Estimated by a model fitted to DFT

monoclinic HfO2, complex of a P_O substitution and a H_i interstitial / ML-estimated HSE06 / binding energy of the +2 complex 0.74 eV
4H-SiC, Bi on Si's site next to interstitial O / surrogate HSE06 / pair binding energy (Bi_Si(-1) + O_i(0) → Bi_Si–O_i(-1)) 1.12 eV